{"compound": "BiAg5F8", "space_group": "I-4m2", "method": "ML-r²SCAN", "averaged LO-phonon energy E_LO [meV]": 32}